Within ML-r²SCAN+rVV10, trigonal CaCd₂P₂(0001) on a pyrochlore La₂Zr₂O₇(110) substrate (remark: this method failed a lab check) is found to have a work of separation per unit area of 0.7 J/m². Bi2MgTe4 in Fd-3m was studied in ML-HSE06, where its estimated bandgap energy equals 1.4 eV. Within ML-r2SCAN, the (201) facet of monoclinic ZrTi₃N₃ in Cm is found to have a workfunction of 3.2 eV. Within ML-r²SCANh, orthorhombic Mg₂HfS₄ in Cmc2₁ is found to have an electronic dielectric constant of 5.9.